Machine-learning estimates for known or invented materials (not calculations)

Formula & Symmetry & Theory & Result \\
\hline
La$_4$SnS$_7$ & #164 & ML-r²SCAN+rVV10 & elastic constant C$_{33}$ 79 GPa \\
Ba(OH)At & P63mc & ML-DFT-r2SCAN & binding energy of the electron polaron 54 meV \\
KNaO & Cmce & ML-r²SCAN+rVV10 & density ρ 2.49 g/cm³ \\
ErHfZnSi2 & P4/nmm & ML-DFT-r2SCAN & electronic DOS at the Fermi energy 0.363 per eV per atom \\